# Predictions of a model fitted to DFT for known or invented materials (not calculations)

compound	symmetry	method	shear modulus [GPa]
Ba₆B₂Al₄O₁₅	P2/c, no. 13	ML-r²SCAN+U	41